Formula, Space group, Functional, Result
MnIr2Zn, P4/mmm, ML-r²SCAN, ε_2^inter(5 eV) 8.32
PbSn3O8, P2, ML-r2SCAN+SOC, SOC-induced valence-band spin splitting 0.62 meV